Surrogate-model predictions for real and hypothetical materials (not calculations)

ML-r2SCAN with HSE06 band edges run on BaSi–InAlAs2(001) interface (remark: this method failed a lab check) finished: electron barrier = 0.30 eV
ML-r2SCAN with HSE06 band edges run on ZrAg on ZnS(001) (remark: this method failed a lab check) finished: electron barrier = 0.98 eV
ML-r2SCAN with HSE06 band edges run on VZn3–diamond(110) interface (remark: this method failed a lab check) finished: electron barrier = 4.25 eV
ML-r2SCAN with HSE06 band edges run on ZrH on 6H-SiC(0001) (remark: this method failed a lab check) finished: electron barrier = 0.72 eV
ML-r2SCAN with HSE06 band edges run on WB2–6H-SiC(000-1) interface (remark: this method failed a lab check) finished: electron barrier = 0.38 eV
ML-r2SCAN with HSE06 band edges run on CuS2–SiGe(110) interface (remark: this method failed a lab check) finished: electron barrier = 0.44 eV
ML-r2SCAN with HSE06 band edges run on YSi–F-terminated diamond(001) interface (remark: this method failed a lab check) finished: electron barrier = 0.40 eV
ML-r2SCAN with HSE06 band edges run on AuGa on Si(111) (remark: this method failed a lab check) finished: electron barrier = 0.74 eV
ML-r2SCAN with HSE06 band edges run on TiRh3 on β-Ga2O3(100) (remark: this method failed a lab check) finished: electron barrier = 0.43 eV
ML-r2SCAN with HSE06 band edges run on AuIn2–GaN(000-1) interface (remark: this method failed a lab check) finished: electron barrier = 1.82 eV
ML-r2SCAN with HSE06 band edges run on Ti3AlC2–4H-SiC(0001) interface (remark: this method failed a lab check) finished: electron barrier = 1.12 eV
ML-r2SCAN with HSE06 band edges run on YIn–GaAs(110) interface (remark: this method failed a lab check) finished: electron barrier = 0.46 eV
ML-r2SCAN with HSE06 band edges run on TiCr2–c-BN(110) interface (remark: this method failed a lab check) finished: electron barrier = 3.14 eV
ML-r2SCAN with HSE06 band edges run on HfPt3–c-BN(001) interface (remark: this method failed a lab check) finished: electron barrier = 3.49 eV
ML-r2SCAN with HSE06 band edges run on Ag3In–AlSb(001) interface (remark: this method failed a lab check) finished: electron barrier = 1.06 eV
ML-r2SCAN with HSE06 band edges run on AuGa on Si(110) (remark: this method failed a lab check) finished: electron barrier = 0.73 eV